Surrogate-model predictions for possibly hypothetical materials (not calculations)

ML-r2SCAN+rVV10 run on FeCl(ClH) bilayer (remark: this method failed a lab check) finished: ideal work of separation = 0.206 J/m2